Predictions of a model fitted to DFT for materials that may not exist:

Calculations on KLaN2H2 [No. 166] with ML-DD-r²SCANH with spin-orbit coupling yield a bandgap difference (lowest direct − fundamental, DD-r2SCANH) of 0.088 eV.